ML estimates for known or invented materials (not simulated directly):

ML-HSE06 with spin-orbit coupling where it matters predicts that Cd2Be3Ge2Si3N10 (space group Pmc21) (carriers: electrons) has an electron band mass of 0.4 m_e.
ML-r2SCAN+rVV10 gives Li3YAc2Te6 (lithium yttrium actinium telluride) (space group C2/m) an electron band mass of 0.5 m_e.